Surrogate-model predictions

## monoclinic HfO2, nearest-neighbour configuration of C substituting for O and a single Mn atom replacing Hf
ML-predicted HSE06 results
binding energy (positive if they attract) (C_O(+3) + Mn_Hf(-1) → C_O–Mn_Hf(+2)): 3.22 eV

## SiC, N interstitial in charge state +3, 4H
ML-r2SCAN results
migration barrier: 1.63 eV